crystal	symmetry	functional	me* [m₀]
Cs3Bi2I6Br3	P-3m1, no. 164	ML-r²SCAN+rVV10	0.4